Machine-learning estimates, not calculations

We ran surrogate r²SCAN+rVV10 on a Ca$_{4}$As$_{2}$O(101) (I4/mmm)/BP(110) (F$\bar{4}$3m) junction and found that its work of separation per unit area is 0.99 J m⁻².

When an AlAs(100) (F$\bar{4}$3m)/RuS$_{2}$(100) (Pa$\bar{3}$) junction is calculated with surrogate r²SCAN+rVV10, the work of separation per unit area is 1.75 J m⁻².